Al3Tl/a-SiO2 by ML-r2SCAN (remark: a learned potential made the glass) → unrelaxed work of separation 0.35 J/m²
zinc/a-Al2O3, interfacial oxygen 2 nm⁻² by ML-r2SCAN (remark: a learned potential made the glass) → unrelaxed work of separation 1.82 J/m²
Cd3Hf/a-Al2O3, interfacial oxygen 7 nm⁻² by ML-r2SCAN (remark: a learned potential made the glass) → unrelaxed work of separation 3.06 J/m²
Fe3Ir/a-Al2O3 by ML-r2SCAN (remark: a learned potential made the glass) → unrelaxed work of separation 1.97 J/m²
Tc3Zr/a-HfO2 by ML-r2SCAN (remark: a learned potential made the glass) → unrelaxed work of separation 3.13 J/m²
crystalline Mo3W on amorphous ZrO2 with 7 O/nm² between them by ML-r2SCAN (remark: a learned potential made the glass) → unrelaxed work of separation 2.81 J/m²
largely disordered NiTl on amorphous HfO2 by ML-r2SCAN (remark: a learned potential made the glass) → unrelaxed work of separation 0.49 J/m²
Sb3Tl/a-Al2O3 by ML-r2SCAN (remark: a learned potential made the glass) → unrelaxed work of separation 0.33 J/m²
largely disordered Ta3Pt/a-ZrO2, interfacial oxygen 7 nm⁻² by ML-r2SCAN (remark: a learned potential made the glass) → unrelaxed work of separation 3.22 J/m²
MoV/a-HfO2, interfacial oxygen 4.5 nm⁻² by ML-r2SCAN (remark: a learned potential made the glass) → unrelaxed work of separation 3.11 J/m²
Rh3Fe/a-HfSiO4 by ML-r2SCAN (remark: a learned potential made the glass) → unrelaxed work of separation 0.99 J/m²
crystalline IrMo on amorphous Al2O3 by ML-r2SCAN (remark: a learned potential made the glass) → unrelaxed work of separation 2.37 J/m²
Pt3Co/a-ZrO2, interfacial oxygen 4.5 nm⁻² by ML-r2SCAN (remark: a learned potential made the glass) → unrelaxed work of separation 2.30 J/m²
crystalline PdIr on amorphous ZrO2 by ML-r2SCAN (remark: a learned potential made the glass) → unrelaxed work of separation 1.36 J/m²
Sb3Hf/a-SiO2 by ML-r2SCAN (remark: a learned potential made the glass) → unrelaxed work of separation 0.15 J/m²
Sr3W on amorphous ZrO2 by ML-r2SCAN (remark: a learned potential made the glass) → unrelaxed work of separation 3.10 J/m²
Lu3In/a-ZrO2 by ML-r2SCAN (remark: a learned potential made the glass) → unrelaxed work of separation 4.36 J/m²
largely disordered SrTi on amorphous HfO2 by ML-r2SCAN (remark: a learned potential made the glass) → unrelaxed work of separation 3.43 J/m²
crystalline WYN2/a-HfO2, interfacial oxygen 7 nm⁻² by ML-r2SCAN (remark: a learned potential made the glass) → unrelaxed work of separation 3.79 J/m²
crystalline AuMn/a-HfO2, interfacial oxygen 2 nm⁻² by ML-r2SCAN (remark: a learned potential made the glass) → unrelaxed work of separation 2.06 J/m²
largely disordered Al3Hf/a-Al2O3, interfacial oxygen 7 nm⁻² by ML-r2SCAN (remark: a learned potential made the glass) → unrelaxed work of separation 2.63 J/m²
Si3Ru on amorphous HfSiO4 by ML-r2SCAN (remark: a learned potential made the glass) → unrelaxed work of separation 0.93 J/m²
Nb3Lu/a-SiO2 by ML-r2SCAN (remark: a learned potential made the glass) → unrelaxed work of separation 2.76 J/m²
Ta3Ir/a-ZrO2 by ML-r2SCAN (remark: a learned potential made the glass) → unrelaxed work of separation 3.69 J/m²
triniobium aluminide/a-HfO2 by ML-r2SCAN (remark: a learned potential made the glass) → unrelaxed work of separation 2.47 J/m²
crystalline VWC2/a-HfO2, interfacial oxygen 2 nm⁻² by ML-r2SCAN (remark: a learned potential made the glass) → unrelaxed work of separation 2.62 J/m²
CrCd/a-ZrO2 by ML-r2SCAN (remark: a learned potential made the glass) → unrelaxed work of separation 0.81 J/m²
Sb3La/a-SiO2 by ML-r2SCAN (remark: a learned potential made the glass) → unrelaxed work of separation 0.62 J/m²
crystalline RuIn on amorphous HfSiO4 by ML-r2SCAN (remark: a learned potential made the glass) → unrelaxed work of separation 0.55 J/m²
crystalline PtRe on amorphous HfO2 by ML-r2SCAN (remark: a learned potential made the glass) → unrelaxed work of separation 2.12 J/m²
crystalline Au3Ta on amorphous ZrO2 with 2 O/nm² between them by ML-r2SCAN (remark: a learned potential made the glass) → unrelaxed work of separation 2.91 J/m²
CaNb on amorphous Al2O3 by ML-r2SCAN (remark: a learned potential made the glass) → unrelaxed work of separation 2.63 J/m²